1. BSe (R3m, no. 160): ML-r2SCAN+D4 Tr(κ_L)/3 of the isotopically pure material at 300 K (BTE, r2SCAN functional) 130 W m⁻¹ K⁻¹